Estimated by a model fitted to DFT

Within estimated HSE, the Bi–vacancy pair (v_C–Bi_C) in cubic diamond (C) (remark: shallow levels aren't counted) is found to have a transition level ε(0/−1) measured from the VBM of 2.5 eV.